ML estimates for real and hypothetical materials

Task: estimate the ML-r²SCAN result for YInP2 (P212121, No. 19).
Answer: predicted band gap 0.82 eV

Q: What does ML-r²SCAN+rVV10 give for Ce2TiTl4C2O12 (Pnnm, No. 58)?
A: The predicted band gap is 0.73 eV.

Task: estimate the ML-r²SCAN result for La3Y3Mn2Be6B6 (I4/mmm).
Answer: predicted band gap 0.00 eV

Q: What does ML-r²SCAN+rVV10 give for ordered ZrGa1.5In0.5 (Cm, No. 8)?
A: The predicted band gap is 0.00 eV.

Q: What does ML-r²SCAN+U+rVV10 give for Y3Ti2Cr3Cl24 (P21/c)?
A: The predicted band gap is 0.83 eV.

Task: estimate the ML-r²SCAN result for Ca3FeSn (Pm-3m).
Answer: predicted band gap 0.00 eV

Q: What does ML-r²SCAN give for Y2Hf3Ni3Ir3Pd (P63mc, No. 186)?
A: The predicted band gap is 0.00 eV.

Task: estimate the ML-r²SCAN result for Li9Tl7V7Te7O46 (P21, No. 4).
Answer: predicted band gap 1.28 eV

Q: What does ML-r²SCAN give for Zr2PdGa6 (P-3m1, No. 164)?
A: The predicted band gap is 0.00 eV.

Task: estimate the ML-r²SCAN result for LiCaP (Pnma, No. 62).
Answer: predicted band gap 1.63 eV

Task: estimate the ML-r²SCAN result for Ir2MgSn (Fm-3m, No. 225).
Answer: predicted band gap 0.00 eV

Task: estimate the ML-r²SCAN+U result for CsV4SiSeO7 (P21/c, No. 14).
Answer: predicted band gap 0.35 eV

Task: estimate the ML-r²SCAN+U result for ZnMn2TeO6 (R3).
Answer: predicted band gap 1.39 eV

Q: What does ML-r²SCAN give for Ta3Cr2 (I4/mmm)?
A: The predicted band gap is 0.00 eV.

Task: estimate the ML-r²SCAN result for Ti2AsPO (P2/m, No. 10).
Answer: predicted band gap 0.00 eV

Task: estimate the ML-r²SCAN result for ScMoIr5Pt2 (Pmm2).
Answer: predicted band gap 0.00 eV